C2H8N10 [No. 14] | ML-r2SCAN+rVV10 | hole effective mass m_p* 10.0 m0
scandium indium hafnium sulfide (ScInHfS5) [No. 15] | ML-r2SCAN+rVV10 | hole effective mass m_p* 0.99 m0
lead niobium oxide (PbNbO3) [No. 99] | ML-r2SCAN+U | hole effective mass m_p* 1.41 m0
lithium thallium scandium bromide (Li2TlScBr6) [No. 146] | ML-r2SCAN+rVV10 | hole effective mass m_p* 1.79 m0
barium tin iodide (BaSnI4) [No. 12] | ML-r2SCAN+rVV10 | hole effective mass m_p* 1.05 m0
Rb6Sr2CaSn3Te12 [P-1] | ML-r2SCAN+rVV10 | hole effective mass m_p* 2.06 m0
Ag8 Cl6 Se1 [No. 148] | ML-r2SCAN | hole effective mass m_p* 1.84 m0
silver zinc chloride (Ag2ZnCl4) [No. 62] | ML-r2SCAN+rVV10 | hole effective mass m_p* 2.58 m0
CsZrO(AsO4) [Pna21] | ML-r2SCAN | hole effective mass m_p* 6.0 m0
O4 S1 Sr2 W1 [No. 57] | ML-r2SCAN | hole effective mass m_p* 1.38 m0
P12H8F3N3O [P-1] | ML-r2SCAN+rVV10 | hole effective mass m_p* 4.2 m0
Si30H30O4 [P-1] | ML-r2SCAN+rVV10 | hole effective mass m_p* 1.82 m0
Bi4Ge3O12 [I-43d] | ML-r2SCAN | hole effective mass m_p* 2.59 m0
O64 Sb1 Zr31 [No. 119] | ML-r2SCAN | hole effective mass m_p* 12.6 m0
RaCa7Br8Cl8 [Pc] | ML-r2SCAN+rVV10 | hole effective mass m_p* 4.0 m0
H6 Li1 N3 Sn1 [No. 14] | ML-r2SCAN+rVV10 | hole effective mass m_p* 2.68 m0
Hf1 K4 Ra1 Te9 Ti2 [No. 36] | ML-r2SCAN+rVV10 | hole effective mass m_p* 0.82 m0
Fr30 N4 O2 S22 [No. 2] | ML-r2SCAN+rVV10 | hole effective mass m_p* 9.0 m0
Cl6 Li2 Sb1 Tl1 [No. 148] | ML-r2SCAN+rVV10 | hole effective mass m_p* 1.34 m0
Ag1 As1 S2 Sc2 [No. 119] | ML-HSE06 with spin-orbit coupling where it matters, averaged at 300 K, over all directions | ⟨m_h*⟩ (HSE06) 0.41 m0
As1 Cr1 O5 [No. 14] | ML-r2SCAN+rVV10 | hole effective mass m_p* 8.3 m0
Co1 Cs1 F6 Fr1 Rb1 [No. 71] | ML-r2SCAN+U | hole effective mass m_p* 20.3 m0
calcium gadolinium silver fluoride (CaGdAgF6) [No. 174] | ML-r2SCAN | hole effective mass m_p* 19.6 m0
As1 Ca1 Mg1 P1 Sr1 [No. 36] | ML-r2SCAN+rVV10 | hole effective mass m_p* 0.64 m0
O8 P2 Pb1 Th1 [No. 2] | ML-r2SCAN | hole effective mass m_p* 3.23 m0
rubidium thallium chloride (RbTl4Cl5) [No. 71] | ML-r2SCAN+rVV10 | hole effective mass m_p* 0.76 m0
Ca1 Fe2 O14 V4 [No. 2] | ML-r2SCAN+U | hole effective mass m_p* 8.7 m0
ordered RbI0.1Br0.8Cl0.1 [No. 1] | ML-r2SCAN+rVV10 | hole effective mass m_p* 6.4 m0
Al2 La6 S14 Si1 [No. 143] | ML-r2SCAN | hole effective mass m_p* 1.57 m0
C13H12O2S2 [P21] | ML-r2SCAN+rVV10 | hole effective mass m_p* 8.3 m0
ordered Mg1.5Zn0.5SbN3 [No. 4] | ML-r2SCAN+rVV10 | hole effective mass m_p* 2.10 m0
bismuth vanadium oxide (BiV3O9) [No. 20] | ML-r2SCAN | hole effective mass m_p* 3.6 m0